* KNbO$_{3}$/Ba$_{x}$Pb$_{1-x}$SnO$_{3}$ (x = 0.5) interface grown on SrSnO$_{3}$(001): an ML model of a dielectric-dependent hybrid + SOC (remark: this method failed a lab check) electron barrier from the first layer into the second 0.20 eV
* β-(Al$_{x}$Ga$_{1-x}$)$_{2}$O$_{3}$ (x = 0.625)/β-(In$_{x}$Ga$_{1-x}$)$_{2}$O$_{3}$ (x = 0.125) interface grown on β-In$_{2}$O$_{3}$(010): an ML model of a dielectric-dependent hybrid + SOC (remark: this method failed a lab check) electron barrier from the first layer into the second -1.19 eV
* β-Al$_{x}$In$_{1-x}$GaO$_{3}$ (x = 0.75)/β-(Al$_{x}$In$_{1-x}$)$_{2}$O$_{3}$ (x = 0.75) interface grown on β-Al$_{1.5}$In$_{0.25}$Ga$_{0.25}$O$_{3}$(010): an ML model of a dielectric-dependent hybrid + SOC (remark: this method failed a lab check) electron barrier from the first layer into the second 0.28 eV
* PbTiO$_{3}$/AgTaO$_{3}$ interface grown on Ba$_{0.5}$Sr$_{0.5}$TiO$_{3}$(001): an ML model of a dielectric-dependent hybrid + SOC (remark: this method failed a lab check) electron barrier from the first layer into the second 0.35 eV
* SrSnO$_{3}$/BiScO$_{3}$ interface grown on PbSnO$_{3}$(001): an ML model of a dielectric-dependent hybrid + SOC (remark: this method failed a lab check) electron barrier from the first layer into the second 0.59 eV
* BaSnO$_{3}$/Ba$_{x}$Pb$_{1-x}$SnO$_{3}$ (x = 0.5) interface grown on YAl$_{0.25}$Lu$_{0.75}$O$_{3}$(001): an ML model of a dielectric-dependent hybrid + SOC (remark: this method failed a lab check) electron barrier from the first layer into the second 0.21 eV
* β-Al0.75Ga1.25O3/β-Al0.25In0.25Ga1.5O3 on β-In0.25Ga1.75O3(−201): an ML model of a dielectric-dependent hybrid + SOC (remark: this method failed a lab check) electron barrier from the first layer into the second -0.41 eV
* AgTaO$_{3}$/LaGaO$_{3}$ interface grown on BaSnO$_{3}$(001): an ML model of a dielectric-dependent hybrid + SOC (remark: this method failed a lab check) electron barrier from the first layer into the second 1.37 eV